Estimates, from a fitted model

ML-estimated volume per atom [Å^3]:
Zr₂Pb = 22.7
ZnTeMoO₅F₂ = 13.69
V₇NF₅ = 11.44
aluminum monoxide (AlO) = 12.22
Ho5SSn3 = 25.6
BaSm2NiS5 = 22.6
As0.75Sb0.25O3 = 14.34
K₂.₇₅Rb₀.₂₅GdAs₂S₈ = 27.6
SeC9F5 (space group P-1) = 13.16
MnC₆IP₄O = 22.0
SrCo₂O₄ = 11.84
Rb0.85Cs0.15Ca2Nb3O10 = 14.11
Sr3BeNi2Mo2O12 = 11.56
N₄Mn = 12.94
KAlPO4F = 12.09
La₃Zn₆W₂N₁₁ = 13.66
Cu₁₅P₄ = 12.50
Ba2Ni2HF7 = 13.66
CsClOF₄ = 18.83
KInCr₂H₄O₁₀ = 12.29
Bi₅Mo₂O₁₂ = 14.69
LiHoSb₄O₁₂ = 11.89
RbYO₂ = 16.95
ZrCuSi (space group Pnma) = 15.61
HoSn₂Pt₂ = 20.9
LiO₂Tm = 12.42
CsCaAsC₂O₆ = 15.28
ZrGe2Ir3 (space group P6/mmm) = 15.43
Sr₅PrIO₁₁ = 15.63
KMn2PbF9 = 14.33
Ce2Se2O7 = 14.72
SrLiSn = 28.2